Properties predicted by machine learning for real and hypothetical materials (not calculations).

crystal, space group, case, functional, frequency below which heat is carried (90%) [cm-1]
BeCd4S5, I-4, evaluated at temperature T = 300 K, ML-r2SCAN+rVV10, 65.7
BiRhS, P213, at 300 K, ML-DFT-r2SCAN, 84
ordered SnSe0.5S0.5, P21/m, evaluated at temperature T = 300 K, ML-r2SCAN+rVV10, 107
CuMg14BS16, Cm, evaluated at temperature T = 300 K, ML-r2SCAN+rVV10, 138
Sr4TiO6, R-3c, evaluated at temperature T = 300 K, ML-r2SCAN+U, 204
In7Sb7Se13S8, R-3, evaluated at temperature T = 300 K, ML-r2SCAN+rVV10, 70.4
SrTi2O5, Pnma, evaluated at temperature T = 300 K, ML-DFT-r2SCAN, 310
LaCuZnS3, P21/m, evaluated at temperature T = 300 K, ML-DFT-r2SCAN, 99